Machine-learning estimates, not calculations

At the ML-predicted r2SCAN+rVV10 level, a film of CuAu-I-type platinum manganese (101) on hexagonal molybdenum monocarbide (10-10) shows an ideal work of separation of 3.8 J/m2.

According to ML-predicted r2SCAN+rVV10, Cmcm SrSn(001) on Fm-3m Au(111) has an ideal work of separation of 1.71 J/m2.

At the ML-predicted r2SCAN+rVV10 level, a film of orthorhombic CaAg(010) on trigonal silica(10-10) (remark: this method failed a lab check: work of separation) shows an ideal work of separation of 2.83 J/m2.

At the ML-predicted r2SCAN+rVV10 level, a film of rhombohedral HgIn(11-20) on fcc copper(100) shows an ideal work of separation of 2.09 J/m2.

At the ML-predicted r2SCAN+rVV10 level, the lithium(110)–palladium monosilicide (011) (MnP structure) interface (remark: this method has passed no lab check, and failed one on pairs that react) shows an ideal work of separation of 2.32 J/m2.

At the ML-predicted r2SCAN+rVV10 level, P4/mmm MnGa(001) on P3121 IrGe4(10-11) shows an ideal work of separation of 2.91 J/m2.

At the ML-predicted r2SCAN+rVV10 level, a film of tetragonal tantalum dioxide (100) on orthorhombic platinum digermanide (010) shows an ideal work of separation of 0.85 J/m2.

According to ML-predicted r2SCAN+rVV10, a film of hexagonal thulium(0001) on tetragonal rubidium azide (100) (remark: this method failed a lab check: work of separation) has an ideal work of separation of 1.39 J/m2.

According to ML-predicted r2SCAN+rVV10, a film of cubic tantalum carbide (100) on orthorhombic BaPd(111) has an ideal work of separation of 1.44 J/m2.

According to ML-predicted r2SCAN+rVV10, the zinc(0001)–calcium oxide (110) (rock salt structure) interface (remark: this method failed a lab check: a work of adhesion's change between two substrates) has an ideal work of separation of 1.3 J/m2.

According to ML-predicted r2SCAN+rVV10, a film of orthorhombic barium iodide (100) on hafnium oxide (010) [Pbca] has an ideal work of separation of 1 J/m2.

At the ML-predicted r2SCAN+rVV10 level, a film of cubic Ir3Ge7(100) on cubic vanadium nitride (100) shows an ideal work of separation of 1.56 J/m2.

According to ML-predicted r2SCAN+rVV10, Pm-3m SrHg(111) on Pm-3m BaSnO3(100) (remark: this method failed a lab check: work of separation) has an ideal work of separation of 2.39 J/m2.

According to ML-predicted r2SCAN+rVV10, a film of α-BaCu2Se2(101) on hexagonal CaIn2P2(0001) has an ideal work of separation of 1.48 J/m2.

At the ML-predicted r2SCAN+rVV10 level, a film of face-centered cubic nickel(110) on pyrochlore bismuth ruthenate (100) shows an ideal work of separation of 2.13 J/m2.

According to ML-predicted r2SCAN+rVV10, a film of cubic MgAu(100) on orthorhombic platinum silicide (101) has an ideal work of separation of 2.74 J/m2.